{"formula": "orthorhombic TiAgAu", "sg": "Pnma", "xc": "ML-r2SCAN", "bulk modulus [GPa]": 133}
{"formula": "monoclinic MgZr₃CrN", "sg": "Cm", "xc": "ML-r2SCAN", "plasma frequency [eV]": 1.91}
{"formula": "sinoite-type Si₂N₂O(010)/Cu(001) interface", "xc": "ML-r2SCAN+rVV10", "remark": "this method failed a lab check", "work of separation [J/m²]": 1.86}
{"formula": "Fm3̄m CdO(100) covered by Fm3̄m Ag(110)", "xc": "ML-r2SCAN+rVV10 with HSE06 band edges", "remark": "this method failed a lab check", "electron barrier [eV]": -0.76}
{"formula": "Ca2ThIr8ZrGe2Si6", "sg": "P4/mmm", "xc": "ML-r2SCAN", "shear modulus [GPa]": 99}
{"formula": "amorphous Ge38Sb30Se32", "xc": "ML-r2SCAN+rVV10", "remark": "a learned potential made the glass", "Young's modulus [GPa]": 34.8}
{"formula": "tetragonal SrCo₂As₂", "sg": "P4/nmm", "xc": "ML-r2SCAN", "formation energy [eV per atom]": -0.51}
{"formula": "interface of SrZrO₃ with AgTaO₃, (001) orientation, at the in-plane lattice constant of LaYO₃", "xc": "an ML model of a dielectric-dependent hybrid + SOC", "remark": "this method failed a lab check", "electron barrier from the first layer into the second [eV]": -1.74}